Estimates, from a fitted model

Right, the ML-estimated shear modulus of Co(OLi)2 is 49.0 GPa.
The ML-estimated rigidity modulus of CeRu₆Ga₆ (room temperature) is 74 GPa.
Short answer: ML-estimated polycrystalline shear modulus of Ga₀.₀₇Ge₀.₉₃ is 40.7 GPa.
Meanwhile, the ML-estimated shear modulus of Tm₆HgSeS₉ is 30.3 GPa.
The reference value for the ML-estimated polycrystalline shear modulus of europium(III) iodide (EuI₃) is 6.7 gigapascals.
For WO1.2Se0.8: ML-estimated shear modulus ≈ 55 GPa